Estimates, from a fitted model

For each compound: ML-estimated band gap [electron-volts]; ML-estimated fusion temperature [K]; ML-estimated bulk modulus B [gigapascals]
NbAg(InS3)2 (space group P2/c) is 1.38, 1193, 52
gadolinium oxide GdO2 is 5.00, 2426, 160
PbS0.82Se0.18 is 0.37, 1303, 53
magnesium barium tin sulfide MgBaSnS4 is 2.82, 1354, 32.7
BaZn2N2 is 1.42, 1507, 90
CoZnSeF is 1.65, 1160, 66
strontium calcium telluride SrCa4Te5 is 3.49, 2006, 40.3
Na2La2Sb2O9 is 4.05, 1848, 107
TiSO is 1.18, 1585, 90
Na2Ba0.5Sr0.5GeS4 is 3.64, 1284, 33.9
Ni2Sn3S8 is 0.98, 1112, 49.4
P1.85N0.15Te3 is 1.06, 602, 20.9
magnesium cobalt oxide MgCo5O8 is 1.62, 1902, 219
KTmS1.25O0.75 is 4.17, 1748, 62
TiIn2SiO7 is 3.99, 1736, 159
Ag2.7Cu0.3SBr is 1.15, 872, 47.2